Predictions of a model fitted to DFT (not calculations).

Calculations on the cubic CoAl₂O₄(110)/aragonite-type NdBO₃(101) interface, lattice match 3 with ML-r2SCAN+rVV10 (remark: this method failed a lab check) yield a work of separation of 1.6 J/m².